Machine-learning estimates, not calculations

surrogate r²SCAN+rVV10 run on Rb2PtC2(10-10) [P-3m1] with a Nb3Si(100) [P42/n] overlayer (remark: this method failed a lab check: work of separation) finished: work of separation = 0.97 J/m²
surrogate r²SCAN+rVV10 run on CuRhO2(10-14) [R-3m] with a Pd(100) [Fm-3m] overlayer (remark: this method failed a lab check: work of separation) finished: work of separation = 2.18 J/m²
surrogate r²SCAN+rVV10 run on BN(0001) [P63/mmc] with a TiTc(100) [Pm-3m] overlayer (remark: this method failed a lab check: work of separation) finished: work of separation = 1.03 J/m²
surrogate r²SCAN+rVV10 run on CaCN2(01-12) [R-3m] with a LaZn(110) [Pm-3m] overlayer (remark: this method failed a lab check: work of separation) finished: work of separation = 1.14 J/m²
surrogate r²SCAN+rVV10 run on LaRh2(111) [Fd-3m] with a NbRh3(110) [Pm-3m] overlayer finished: work of separation = 3.3 J/m²
surrogate r²SCAN+rVV10 run on PdSb2(111) [Pa-3] with a ThTe(111) [Pm-3m] overlayer finished: work of separation = 3.07 J/m²
surrogate r²SCAN+rVV10 run on CaPdF6(01-12) [R-3] with an Al(111) [Fm-3m] overlayer (remark: this method failed a lab check: work of separation) finished: work of separation = 4.6 J/m²
surrogate r²SCAN+rVV10 run on monoclinic tungsten trioxide-type WO3(010)/Hf(0001) interface (remark: this method failed a lab check: a work of adhesion's change between two substrates) finished: work of separation = 3.65 J/m²
surrogate r²SCAN+rVV10 run on Hf3Al3C5(0001) [P63/mmc] with an AlB2(0001) [P6/mmm] overlayer finished: work of separation = 3.12 J/m²
surrogate r²SCAN+rVV10 run on Fm-3m LiI(100) on Fm-3m NiO(100) finished: work of separation = 0.5 J/m²
surrogate r²SCAN+rVV10 run on Pd13Te3(100) [Fd-3m] with an In(001) [I4/mmm] overlayer finished: work of separation = 2.92 J/m²
surrogate r²SCAN+rVV10 run on TaN(10-10) [P-6m2] with a Bi4Se3(0001) [R-3m] overlayer finished: work of separation = 0.53 J/m²
surrogate r²SCAN+rVV10 run on BaSb2O6(10-11) [P-31m] with a CoSi2(110) [Fm-3m] overlayer (remark: this method failed a lab check: work of separation) finished: work of separation = 1.93 J/m²
surrogate r²SCAN+rVV10 run on wurtzite-type GaN(11−20)/Na(110) interface (remark: this method failed its lab check) finished: work of separation = 0.96 J/m²
surrogate r²SCAN+rVV10 run on RuO2(110) [P42/mnm] with an Y2BiO2(001) [I4/mmm] overlayer finished: work of separation = 3.37 J/m²
surrogate r²SCAN+rVV10 run on La(111) [Fm-3m] with a MoP(10-11) [P-6m2] overlayer finished: work of separation = 3.15 J/m²